The following values are all machine-learning estimates of the named functional's results, rather than calculations or measurements. Some random noise has been added.

With ML-predicted HSE06, the defect-pair binding energy for a pair of adjacent defects in tetragonal SrTiO3 comprising an interstitial B atom and Na occupying one Sr site (remark: all defects neutral) is about 3.92 eV.
Within ML-predicted HSE06, the binding energy (cost of moving the two defects far apart, all species neutral) for interstitial B immediately neighbouring substitutional P on the S site in bulk 2H-MoS2 comes to 2.15 eV.
ML-predicted HSE06 pair binding energy for In at a site normally held by Si directly beside the V_Si defect in 4H-SiC (remark: all defects neutral): 0.7 eV.
This section concerns β-Si3N4 with the Br-on-N substitution sitting right next to P at a site normally held by N, whose pairing energy (isolated neutral defects minus neutral pair, positive if bound) in ML-predicted HSE06 is 1.0 eV.
The short answer is that the ML-predicted HSE06 binding energy (cost of moving the two defects far apart, all species neutral) for BN (F-43m) with the W interstitial sitting right next to Sb on the N sublattice is 0.4 eV.
Applied to a defect pair in TiO2 (P42/mnm) with C substituting for Ti next to one S atom in an interstitial position, ML-predicted HSE06 gives the neutral binding energy (referenced to the two isolated neutral defects, positive if pairing is favoured) as 1.88 eV.
